Surrogate-model predictions

ML-HSE06 run on polar orthorhombic HfO2 [Pca21], complex of La at a Hf site and a W_Hf substitution (remark: shallow levels aren't counted) finished: location of ε(-1/-2) above the valence band edge = 4.91 eV
ML-estimated HSE06 run on alpha-Al2O3, nearest-neighbor pair of a Fe_Al substitution and a Fe_Al substitution finished: binding energy of the pair in charge state -2 = -0.13 eV
ML-HSE06 run on 3C-SiC, Te on C's site next to interstitial H finished: binding energy (attraction positive) for Te_C(+2) + H_i(+1) → Te_C–H_i(+3) = -0.7 eV
estimated HSE06 run on monoclinic ZrO2, one S atom in place of a host O atom and La on the Zr sublattice on neighbouring sites finished: binding energy (positive if they attract) (La_Zr(-1) + S_O(-1) → La_Zr–S_O(-2)) = 0.31 eV
ML-predicted HSE06 run on α-quartz SiO2 [P3221], Ge on Si's site next to interstitial vanadium (V, which isn't a vacancy) (remark: shallow levels aren't counted) finished: transition level above valence band (+2/+1) = 2.84 eV